# Surrogate-model predictions for materials that may not exist (not simulated directly)

Q: What does ML-DD-r²SCANH give for Li5P3O10 (C2/c)?
A: The bandgap difference (lowest direct − fundamental, DD-r2SCANH) is 0.03 eV.

Task: estimate the ML-DD-r²SCANH with spin-orbit coupling result for MgCdP2O6 (Cm).
Answer: bandgap difference (lowest direct − fundamental, DD-r2SCANH) 0.34 eV

Q: What does ML-DD-r²SCANH with spin-orbit coupling give for Li2In2Te3Se (C2)?
A: The bandgap difference (lowest direct − fundamental, DD-r2SCANH) is 0.00 eV.

Task: estimate the ML-DD-r²SCANH with spin-orbit coupling result for LiZnP (F-43m).
Answer: bandgap difference (lowest direct − fundamental, DD-r2SCANH) 0.65 eV

Q: What does ML-DD-r²SCANH with spin-orbit coupling give for K4MgAl4Ni3F24 (P-1)?
A: The bandgap difference (lowest direct − fundamental, DD-r2SCANH) is 0.01 eV.

Task: estimate the ML-DD-r²SCANH with spin-orbit coupling result for NiIn2Te4 (I-4).
Answer: bandgap difference (lowest direct − fundamental, DD-r2SCANH) 0.14 eV

Task: estimate the ML-DD-r²SCANH with spin-orbit coupling result for SrZn2Se2S (Cmc2_1).
Answer: bandgap difference (lowest direct − fundamental, DD-r2SCANH) 0.00 eV

Task: estimate the ML-DD-r²SCANH result for BiOF (Pmn2_1).
Answer: bandgap difference (lowest direct − fundamental, DD-r2SCANH) 0.21 eV

Q: What does ML-DD-r²SCANH with spin-orbit coupling give for HfTiO4 (P2/c)?
A: The bandgap difference (lowest direct − fundamental, DD-r2SCANH) is 0.09 eV.

Q: What does ML-DD-r²SCANH give for GaOF (P-6m2)?
A: The bandgap difference (lowest direct − fundamental, DD-r2SCANH) is 0.02 eV.

Task: estimate the ML-DD-r²SCANH with spin-orbit coupling result for Lu2B4O9 (P-1).
Answer: bandgap difference (lowest direct − fundamental, DD-r2SCANH) 0.11 eV

Task: estimate the ML-DD-r²SCANH with spin-orbit coupling result for Cd4Zr3O10 (I4/mmm).
Answer: bandgap difference (lowest direct − fundamental, DD-r2SCANH) 0.30 eV

Q: What does ML-DD-r²SCANH with spin-orbit coupling give for SrCa2SnSe4 (I4/mmm)?
A: The bandgap difference (lowest direct − fundamental, DD-r2SCANH) is 0.00 eV.

Q: What does ML-DD-r²SCANH give for Mg2TaN3 (Cmc2_1)?
A: The bandgap difference (lowest direct − fundamental, DD-r2SCANH) is 0.20 eV.

Task: estimate the ML-DD-r²SCANH with spin-orbit coupling result for FrPaSe3 (I4/mmm).
Answer: bandgap difference (lowest direct − fundamental, DD-r2SCANH) 0.01 eV

Q: What does ML-DD-r²SCANH with spin-orbit coupling give for C10H8Cl4N2Zn (P-1)?
A: The bandgap difference (lowest direct − fundamental, DD-r2SCANH) is 0.04 eV.

Q: What does ML-DD-r²SCANH with spin-orbit coupling give for CaSc2O4 (Pnma)?
A: The bandgap difference (lowest direct − fundamental, DD-r2SCANH) is 0.00 eV.

Task: estimate the ML-DD-r²SCANH with spin-orbit coupling result for Na21GeSb11S7O21 (C2/c).
Answer: bandgap difference (lowest direct − fundamental, DD-r2SCANH) 0.02 eV

Q: What does ML-DD-r²SCANH with spin-orbit coupling give for Zr3SiO8 (P3_121)?
A: The bandgap difference (lowest direct − fundamental, DD-r2SCANH) is 0.05 eV.

Q: What does ML-DD-r²SCANH with spin-orbit coupling give for HgZn3S4 (P-43m)?
A: The bandgap difference (lowest direct − fundamental, DD-r2SCANH) is 0.00 eV.

Q: What does ML-DD-r²SCANH with spin-orbit coupling give for Ba2Mg3Sc2SiO10 (R3m)?
A: The bandgap difference (lowest direct − fundamental, DD-r2SCANH) is 0.03 eV.

Q: What does ML-DD-r²SCANH with spin-orbit coupling give for RbVMoO6 (P21/m)?
A: The bandgap difference (lowest direct − fundamental, DD-r2SCANH) is 0.04 eV.

Q: What does ML-DD-r²SCANH give for KLi2BN2 (I4/mmm)?
A: The bandgap difference (lowest direct − fundamental, DD-r2SCANH) is 0.34 eV.

Task: estimate the ML-DD-r²SCANH with spin-orbit coupling result for Ca4CoHf5Zr5TaO28 (P1).
Answer: bandgap difference (lowest direct − fundamental, DD-r2SCANH) 0.02 eV